A fitted model's guesses for known or invented materials:

ML-r2SCAN run on Ca2NpCd8O13 in I-4, #82, neutral cadmium vacancy (V_Cd), Cd-rich regime finished: formation energy = 4.5 eV
ML-r2SCAN run on SnAsSb in Pmn2_1, #31 finished: K0 = 30 GPa
ML-r2SCAN run on Ni4Li4BeSi3 in P-43m, #215 finished: shear modulus of elasticity = 66 GPa
ML-GW (G₀W₀@HSE06) run on Ga3MoO6 in Ia-3 finished: predicted band gap = 2.8 eV
ML-r2SCAN run on Dy2Pd2Pb in P4/mbm, #127 finished: bulk resistivity at room temperature = 27 μΩ-cm
ML-r2SCAN run on RbTaO2 in R-3m finished: shear modulus of elasticity = 77 GPa
ML-r2SCAN run on Hf3Sb on amorphous Al2O3 with 7 O/nm² between them (remark: a learned potential made the glass) finished: unrelaxed W_sep = 2.6 J m⁻²
ML-r2SCAN run on amorphous 74.2TeO2·25.8Al2O3 (remark: a learned potential made the glass) finished: static dielectric constant = 13